Approximate values from a learned model for possibly hypothetical materials:

When La0.5Bi0.5Ga0.75In0.25O3/LaGaO3 on SrTiO3(001) is calculated with an ML model of a dielectric-dependent hybrid + spin-orbit coupling (remark: this method failed a lab check), the CBO (LaGaO<sub>3</sub> relative to La<sub>0.5</sub>Bi<sub>0.5</sub>Ga<sub>0.75</sub>In<sub>0.25</sub>O<sub>3</sub>) is 0.94 eV.
When a film of Ni<sub>3</sub>Sn<sub>4</sub> on BP(110) is calculated with ML-r2SCAN, the specific interface energy γ<sub>i</sub> is 1.68 J/m2.
We ran ML-r2SCAN+rVV10 on RbBa<sub>2</sub>Al<sub>4</sub>AgTe<sub>9</sub> (space group I-4) and found that its ε(0) is 11.6.
We ran ML-r2SCAN+rVV10 on amorphous Si63La37 oxide (remark: a learned potential made the glass) and found that its per-atom formation energy is -3.31 eV per atom.
We ran ML-r2SCAN on CuPd(PO4)2 (space group P-3) and found that its formation enthalpy is -1.55 eV per atom.
We ran ML-r2SCAN on GdBe<sub>3</sub>H<sub>9</sub> (space group P1) and found that its ε<sub>elec</sub> from r2SCAN is 3.81.
When LaTi<sub>4</sub>Pd<sub>5</sub> (space group P4/mmm) is calculated with ML-r2SCAN, the predicted bandgap energy is 0.00 eV.
We ran ML-r2SCAN+rVV10 on zirconium-tellurium-selenium glass (14 at.% Zr, 17 at.% Te and 69 at.% Se) (remark: a learned potential made the glass) and found that its per-atom formation energy is -0.32 eV per atom.
We ran ML-r2SCAN+rVV10 on amorphous Hf54Al37Ge9 oxide (remark: a learned potential made the glass) and found that its volumetric mass density is 7.13 g cm⁻³.
We ran ML-r2SCAN on the Sr<sub>6</sub>Sc<sub>3</sub>Al<sub>7</sub>Hg<sub>2</sub>Se<sub>4</sub>S<sub>15</sub>(211) surface (space group P4<sub>2</sub>/mmc) (from the bulk band edges) and found that its E<sub>vac</sub> − E<sub>VBM</sub> is 4.40 eV.
When Li on Zn's site in ZnCd3S4 (space group P-43m) (in the growth that favours it most) is calculated with ML-r2SCAN+rVV10 with HSE06 band edges (remark: further charges may be stable), the formation energy with the Fermi level at midgap is 0.23 eV.
We ran ML-r2SCAN+D3 on silicon-antimony-tellurium-selenium glass (9 at.% Si, 14 at.% Sb, 24 at.% Te and 53 at.% Se) (remark: a learned potential made the glass) and found that its predicted band gap excluding tail states is 1.26 eV.